## (001)-oriented C₅H₉NO surface (P2₁/c), from the bulk band edges
ML-HSE results
IP: 6.22 eV

## Ba2ScAg5S6 (C2/m), (10-1) surface, from the bulk band edges
ML-HSE results
IP: 5.02 eV

## AgAuGeSe3 (Cc), (010) surface, from the bulk band edges
ML-r²SCAN results
IP: 5.68 eV

## (100)-oriented BaBi₂O₄ surface (C2/m), from the bulk band edges
ML-r2SCAN+rVV10 results
IP: 4.80 eV

## (10-11)-oriented AlMgO₆ScTi surface (R3), from the bulk band edges
ML-r²SCAN results
IP: 6.81 eV

## (10-10)-oriented Mo₆PaS₈ surface (R-3), from the bulk band edges
ML-HSE results
IP: 5.45 eV

## (100)-oriented AsCsHfS surface (P2₁/m), from the bulk band edges
ML-HSE results
IP: 1.96 eV

## (40-1)-oriented Ba₃CeP₆Th₂ surface (C2/m), from the bulk band edges
ML-HSE results
IP: 3.87 eV

## Rb₂Se₂O₅ (rubidium pyroselenite) (P1), (02-1) surface, from the bulk band edges
ML-r²SCAN results
IP: 5.64 eV

## (001)-oriented Al₃As₂Ga₃O₁₅Sb₂ surface (I4/mmm), from the bulk band edges
ML-HSE results
IP: 6.41 eV

## (1-11)-oriented CaF₁₂Sb₂ surface (P-1), from the bulk band edges
ML-r2SCAN+rVV10 results
IP: 10.96 eV

## (110)-oriented Ge₂HfO₆ surface (C2/c), from the bulk band edges
ML-HSE results
IP: 8.68 eV